About these data: all values are estimated by a machine-learned model of the named method and are neither calculated nor measured. Some random noise has been added.

Note that the ML-predicted HSE06 neutral-pair binding energy for the first-neighbour pair formed by interstitial Hf and interstitial Hf in anatase TiO2 is -0.4 eV.
Modelling an interstitial Au atom as a nearest neighbour of one vanadium atom in an interstitial position in bixbyite Y2O3 with ML-predicted HSE06, one finds that the neutral-pair binding energy is about 3.0 eV.
The ML-predicted HSE06 value of the pair binding energy for the nearest-neighbour configuration of Te on the As sublattice and Li at an interstitial site in In0.5Ga0.5As, with In and Ga in alternate (001) planes (the real alloy is mostly random) (remark: all defects neutral) is 0.2 eV.
The ML-predicted HSE06 functional places the pair binding energy for TiO2 (P42/mnm) containing Mg substituting for Ti and a vacancy left by a missing O atom as nearest neighbours (remark: all defects neutral) at 4.23 eV.
In this work, the binding energy for the Sc_La substitutional defect adjacent to the F-on-O substitution in LaAlO3 (R-3c) (remark: all defects neutral) at the ML-predicted HSE06 level is 0.9 eV.
Question: For the first-neighbour pair formed by Ni substituting for La and an empty La lattice site in hexagonal La2O3, what is the pair stabilization energy (energy saved by combining two neutral defects into a neutral complex) in ML-predicted HSE06? Answer: -0.5 eV.
